tetragonal FeAlGeTe4 (space group I-4, tetragonal) by ML-r²SCAN => predicted least direct gap 0.6 eV
monoclinic SrSnGeO5 (space group C2/c, monoclinic) by ML-r2SCANh => predicted least direct gap 4.3 eV
trigonal BiAl2F9 (space group P321, trigonal) by ML-HSE => predicted least direct gap 7.4 eV
monoclinic Ba2Zn2PSeTeBr (space group Pc, monoclinic) by ML-HSE => predicted least direct gap 1.7 eV
Al2Te2S (space group Imm2) by ML-r²SCAN => predicted least direct gap 2.5 eV
RaCoAlO4 (space group P4122) by ML-r2SCAN+U => predicted least direct gap 1.8 eV
SrGe3Te4 (space group Pm) by ML-HSE => predicted least direct gap 0.9 eV
BeEuAg2Te2F2 (space group P4mm) by ML-r²SCAN => predicted least direct gap 0.6 eV
K2InPuCl6 (space group Pm) by ML-r2SCAN+U+rVV10 => predicted least direct gap 1.7 eV
CsKTl2Br8 (space group I-4) by ML-HSE => predicted least direct gap 2.9 eV
orthorhombic Ti2Sn3O10 (space group Pca2_1, orthorhombic) by ML-PBE0 => predicted least direct gap 4.3 eV
rhombohedral Ag3BaY3O7 (space group R3, rhombohedral) by ML-HSE => predicted least direct gap 3.8 eV
SrLiScSe3 (space group P21/m) by ML-HSE => predicted least direct gap 2.2 eV
monoclinic MgTa2Co3Sb3 (space group Pm, monoclinic) by ML-HSE => predicted least direct gap 1.5 eV
monoclinic Sr2SnF7 (space group C2/m, monoclinic) by ML-r²SCAN => predicted least direct gap 2.6 eV
Na2CaMn2CV2O12 (space group I41/acd) by ML-r²SCAN => predicted least direct gap 1.7 eV
monoclinic CsK3Ag2As2 (space group Pm, monoclinic) by ML-HSE => predicted least direct gap 1.8 eV
tetragonal LuMgReN4 (space group P4_122, tetragonal) by ML-HSEsol => predicted least direct gap 2.7 eV
orthorhombic LiInTeSe (space group Ima2, orthorhombic) by ML-HSE => predicted least direct gap 2.3 eV
LaCoIrO6 (space group P312) by ML-GW (G₀W₀@r2SCAN) => predicted least direct gap 1.1 eV
C6H13CdNO9 (space group Fmmm) by ML-HSE => predicted least direct gap 5.8 eV
Li2La2Y2TaSbO12 (space group Pc) by ML-r²SCAN => predicted least direct gap 4.5 eV
BaMg2Se3 (space group Immm) by ML-r2SCAN+rVV10 => predicted least direct gap 2.3 eV
triclinic C14I18BrClN2 (space group P-1, triclinic) by ML-HSE => predicted least direct gap 2.7 eV
triclinic C22H28N4O6 (space group P-1, triclinic) by ML-r2SCAN+rVV10 => predicted least direct gap 2.9 eV
orthorhombic Na2CaGeTe2Se2 (space group Fmm2, orthorhombic) by ML-HSE06+D3 => predicted least direct gap 1.4 eV
tetragonal Ba2AgMg2V3O12 (space group I4_1/acd, tetragonal) by ML-r²SCAN => predicted least direct gap 2.9 eV
CaTiO3 (space group C2/m) by ML-r²SCAN => predicted least direct gap 3.9 eV
monoclinic CaPb2BiAuS5 (space group Cm, monoclinic) by ML-r²SCAN => predicted least direct gap 1.3 eV
tetragonal Hg2CdZnTe4 (space group I-4, tetragonal) by ML-HSE => predicted least direct gap 0.8 eV
orthorhombic Ga3Ge2As3 (space group Pmn2_1, orthorhombic) by ML-HSE => predicted least direct gap 0.9 eV
trigonal SrZrMoO6 (space group P-31c, trigonal) by ML-HSE => predicted least direct gap 4.1 eV